The following values are all machine-learning estimates of the named functional's results, rather than calculations or measurements. Some random noise has been added.

The pair binding energy obtained with surrogate HSE06 for a defect pair in bulk 2H-WSe2 with vanadium at a site normally held by W next to interstitial S (remark: all defects neutral) is 0.5 eV.
The short answer is that the surrogate HSE06 defect-pair binding energy for a pair of adjacent defects in monolayer MoTe2 comprising an extra O atom on the monolayer and the V_Mo defect (remark: all defects neutral) is 1.2 eV.
When a pair of adjacent defects in WS2 (P63/mmc) comprising an extra Mn atom between lattice sites and the O_i defect is treated with surrogate HSE06, the binding energy (neutral pair relative to its separate neutral parts, positive if bound) is 1.8 eV.
For the Si_B substitutional defect and the Cl-on-As substitution side by side in BAs (remark: all defects neutral), we find the surrogate HSE06 pair binding energy to be 0.8 eV.
Estimated pairing energy (isolated neutral defects minus neutral pair, positive if bound) for a complex of interstitial C and the Ru_Ge substitutional defect at nearest-neighbour separation in quartz-type GeO2 (surrogate HSE06): about 3.4 eV.
For a single Ba atom replacing Zn next to one Li atom in place of a host Zn atom in InGaZnO4 (remark: all defects neutral), the surrogate HSE06 pairwise binding energy is 0.6 eV.
Modelling the first-neighbour pair formed by the Cu_Mo substitutional defect and the B_i defect in MoS2 (P63/mmc) with surrogate HSE06, one finds that the pair stabilization energy (energy saved by combining two neutral defects into a neutral complex) is 3.4 eV.
For a pair of adjacent defects in cubic BN comprising B at an interstitial site and the Bi-on-B substitution (remark: all defects neutral), the pairwise binding energy expected from surrogate HSE06 is about -0.3 eV.
When a single Sc interstitial and substitutional Na on the Hf site on neighbouring sites in hafnon, HfSiO4 is treated with surrogate HSE06, the neutral binding energy (referenced to the two isolated neutral defects, positive if pairing is favoured) is 10.07 eV.
If surrogate HSE06 is used for the nearest-neighbour pair of substitutional La on the Ti site and one Sc atom in place of a host Ti atom in anatase TiO2, the resulting binding energy (neutral pair relative to its separate neutral parts, positive if bound) is about 0.2 eV.
